Surrogate-model predictions

crystal, method, remark, work of separation [J/m²]
PdCoO₂ (011̄5) [R3̄m] on antimony (0001) [R3̄m], surrogate r²SCAN+rVV10, -, 1.77
Pmmn Ag3Sn(001) on I41/amd Sn(100), surrogate r²SCAN+rVV10, -, 1.12
iron (110)/barium tungstate (101), surrogate r²SCAN+rVV10, this method failed a lab check: a work of adhesion's change between two substrates, 0.62
Cmcm Fe3Al2Si4(010) on Pa-3 PdAs2(110), surrogate r²SCAN+rVV10, -, 2.51
NbIr (110) [P4/mmm] on Ir₂Si (001) [Pnma], surrogate r²SCAN+rVV10, -, 5.09
V₃B₂ (201) [P4/mbm] on platinum digermanide (110) [Pnnm], surrogate r²SCAN+rVV10, -, 3.19
I-42d CuGaS2(110) on C2/m Zn2V2O7(110), surrogate r²SCAN+rVV10, -, 0.59
tantalum nitride (101̄0) [P6̄m2] on calcium hydride iodide (001) [P4/nmm], surrogate r²SCAN+rVV10, this method failed a lab check: work of separation, 0.27